ML estimates (not calculations)

We ran ML-r²SCAN on Hf5Sc3Se (space group P63/mcm, hexagonal) and found that its A^U is 0.062.

We ran ML-r²SCAN on SrCeN2 (space group R-3m, rhombohedral) and found that its A^U is 0.186.

When Au5Y3 (space group Pmmn, orthorhombic) is calculated with ML-r²SCAN, the A^U is 0.60.

When MnRhAl2 (space group P4/mmm) is calculated with ML-r²SCAN, the A^U is 0.72.

We ran ML-r²SCAN on CuPtCo4S8 (space group F-43m, cubic) and found that its A^U is 0.066.

We ran ML-r²SCAN on Mg12NbIn3 (space group P4/mmm, tetragonal) and found that its A^U is 0.57.

We ran ML-r²SCAN+U on CaNi2(SbO4)2 (space group R-3, rhombohedral) and found that its A^U is 2.71.

We ran ML-r²SCAN on Al7CoCu7Pt15 (space group C2/m, monoclinic) and found that its A^U is 0.77.

When SrNbVO6 (space group Cc, monoclinic) is calculated with ML-r²SCAN, the A^U is 1.04.

We ran ML-r²SCAN on Hf4Nb5Cu (space group P4/mmm, tetragonal) and found that its A^U is 0.30.

When Ag2InCu4 (space group R-3m, rhombohedral) is calculated with ML-r²SCAN, the A^U is 5.3.

We ran ML-r²SCAN on V4PdRh (space group F-43m, cubic) and found that its A^U is 0.058.